Every entry in this file is a machine-learned estimate of what the listed functional would return, not a calculated or measured result. Some random noise has been added.

If estimated HSE06 is used for P on Si's site next to interstitial Cr in diamond cubic Si (Fd-3m), the resulting binding energy (positive if they attract) (between neutral defects) is 0.4 eV.
For a system consisting of an extra Ni atom between lattice sites held at the Al3V complex in Si-I, the estimated HSE06 sequential binding energy (energy with which the preformed neutral cluster holds one further neutral interstitial) is 2.2 eV.
For a system consisting of Re(0001) deposited over N at 2/3 monolayer coverage on anti-anatase-type Mo₂N(001) (remark: not checked against measurements), the estimated r2SCAN interfacial work of separation is 3.5 J/m^2.
Density functional theory with estimated r2SCAN puts the relaxed work of separation for Au(111) in contact with Nb-terminated aluminium diboride-type NbB₂(0001) across an interface containing a sheet density of 1.3e15 C atoms per cm² (remark: not checked against measurements) at 0.7 J/m^2.
The estimated r2SCAN+rVV10 interfacial work of separation (both surfaces relaxed, impurity retained by the one that binds it more strongly) for Mo(110) deposited over 12.3 atoms of H per square nanometre on FeSi-type CoSi(110) (remark: this method has passed no lab check, and failed one on pairs that react) is 2.0 J/m^2.
Going by estimated HSE06, the binding energy (positive if they attract) (between neutral defects) for the F_{i}-Bi_{N} complex in h-BN (P6_3/mmc, hexagonal) should be 1.52 eV.
